Estimates for ideal, clean interfaces

| compound | method | work of separation (WoS) [J m-2] |
|---|---|---|
| face-centered cubic Ac (111)/MgCu2-type HfMo2 (111) interface | ML-predicted r2SCAN+rVV10 | 3.04 |
| trigonal GaAsO4 (01-12)/tetragonal NiSi3P4 (102) interface | ML-predicted r2SCAN+rVV10 | 1 |